Machine-learning estimates:

With ML-DFT (r2SCAN), we obtain for the (0001) surface of GaSnO₃ (P3̄1m, #162) (from the bulk band edges) an ionization energy of 5.76 eV.
With ML-hybrid DFT (HSE06), we obtain for the (101̄0) surface of NaP₄O₆(N₃) (P6/mmm, #191) (from the bulk band edges) an ionization energy of 7.62 eV.
Calculations on the (110) surface of CaMnOS (C2) (from the bulk band edges) with ML-DFT (r2SCAN) yield an ionization energy of 4.60 eV.
Calculations on the (1 1 0) surface of Mg₄HfN₄ (P4̄3m, #215) (from the bulk band edges) with ML-hybrid DFT (HSE06) yield an ionization energy of 4.83 eV.
With ML-hybrid DFT (HSE06), we obtain for the (0 2 1) surface of BiNb₂SbO₈ (P2₁, #4) (from the bulk band edges) an ionization energy of 7.49 eV.
Calculations on the (0 1 1) surface of PbCuYS₃ (Cmcm, #63) (from the bulk band edges) with ML-DFT (r2SCAN) yield an ionization energy of 5.45 eV.
With ML-DFT (r2SCAN), we obtain for the (101) surface of AgAsH4C7S5 (I41/amd) (from the bulk band edges) an ionization energy of 5.35 eV.
Calculations on the (0001) surface of PbZrO3 (R-3) (from the bulk band edges) with ML-hybrid DFT (HSE06) yield an ionization energy of 5.13 eV.
With ML-r2SCAN+rVV10, we obtain for the (0 1 0) surface of Ca₂MnTe₃ (Cc, #9) (from the bulk band edges) an ionization energy of 5.55 eV.
With ML-DFT (r2SCAN), we obtain for the (21-30) surface of BF3 (P63/m) (from the bulk band edges) an ionization energy of 10.69 eV.
With ML-hybrid DFT (HSE06), we obtain for the (10-10) surface of Sc3BeInO7 (P63) (from the bulk band edges) an ionization energy of 7.18 eV.
With ML-hybrid DFT (HSE06), we obtain for the (0 0 1) surface of Sr₅CaSe₆ (C2/m, #12) (from the bulk band edges) an ionization energy of 4.82 eV.